According to an ML model of the study of adsorption in HSE06 (starting from r2SCAN's structures), a (100)-oriented surface of AlCuBaSi2 (I-4m2) has a COOH adsorption energy (HSE06) of -1.51 eV.